Machine-learning estimates, not calculations

surrogate hybrid DFT (HSE06) run on theta-alumina (space group C2/m, monoclinic), Fe_{Al}-I_{O} associate (remark: shallow levels aren't counted) finished: charge-state transition level (+/2+) referenced to the VBM = 0.72 eV
ML-hybrid DFT (HSE06) run on monoclinic hafnium oxide (space group P2₁/c, monoclinic), Sr_{Hf}-Kᵢ associate (remark: shallow levels aren't counted) finished: charge-state transition level (+/2+) referenced to the VBM = 0.31 eV
ML-predicted hybrid DFT (HSE06) run on 4H-silicon carbide, B_{C}-Mnᵢ associate (remark: shallow levels aren't counted) finished: charge-state transition level (+/2+) referenced to the VBM = 0.91 eV
estimated hybrid DFT (HSE06) run on zinc blende gallium phosphide (space group F4̄3m, cubic), Ta_{Ga}-Oᵢ associate (remark: shallow levels aren't counted) finished: charge-state transition level (+/2+) referenced to the VBM = 0.85 eV
ML-hybrid DFT (HSE06) run on wurtzite beryllium oxide, B_{Be}-Nb_{Be} associate (remark: shallow levels aren't counted) finished: charge-state transition level (3+/4+) referenced to the VBM = 1.85 eV
estimated hybrid DFT (HSE06) run on beta-silicon nitride, La_{Si}-Y_{Si} associate (remark: shallow levels aren't counted) finished: charge-state transition level (+/2+) referenced to the VBM = 0.03 eV
ML-estimated hybrid DFT (HSE06) run on wurtzite aluminum nitride, Sc_{Al}-Sn_{Al} associate (remark: shallow levels aren't counted) finished: charge-state transition level (-/+) referenced to the VBM = 4.36 eV
ML-predicted hybrid DFT (HSE06) run on HZO (space group Pc, monoclinic), P_{O}-Sc_{Zr} associate, ordered alloy (remark: shallow levels aren't counted) finished: charge-state transition level (2-/0) referenced to the VBM = 2.92 eV
estimated hybrid DFT (HSE06) run on diamond cubic silicon (space group Fd3̄m, cubic), S_{Si}-Feᵢ associate (remark: shallow levels aren't counted) finished: charge-state transition level (+/2+) referenced to the VBM = 0.32 eV
ML-hybrid DFT (HSE06) run on 2H-tungsten disulfide (space group P6₃/mmc, hexagonal), Ag_{W}-In_{W} associate (remark: shallow levels aren't counted) finished: charge-state transition level (2-/-) referenced to the VBM = 0.62 eV
ML-estimated hybrid DFT (HSE06) run on zircon-type hafnium silicate, Mo_{Hf}-Hᵢ associate (remark: shallow levels aren't counted) finished: charge-state transition level (0/+) referenced to the VBM = 4.23 eV
estimated hybrid DFT (HSE06) run on zircon-type ZrSiO₄, P_{Si}-Se_{O} associate (remark: shallow levels aren't counted) finished: charge-state transition level (-/+) referenced to the VBM = 5.31 eV
estimated hybrid DFT (HSE06) run on bixbyite indium oxide (space group Ia3̄, cubic), Ga_{O}-Se_{O} associate (remark: shallow levels aren't counted) finished: charge-state transition level (-/0) referenced to the VBM = 2.37 eV
surrogate hybrid DFT (HSE06) run on zinc blende ZnS (space group F4̄3m, cubic), Li_{Zn}-W_{Zn} associate (remark: shallow levels aren't counted) finished: charge-state transition level (-/0) referenced to the VBM = 2.49 eV
ML-predicted hybrid DFT (HSE06) run on α-gallium nitride, Fᵢ-Liᵢ associate (remark: shallow levels aren't counted) finished: charge-state transition level (0/2+) referenced to the VBM = 0.28 eV
ML-predicted hybrid DFT (HSE06) run on alpha-quartz SiO2 (space group P3221), interstitial H next to interstitial Li (remark: shallow levels aren't counted) finished: charge-state transition level (0/2+) referenced to the VBM = 3.59 eV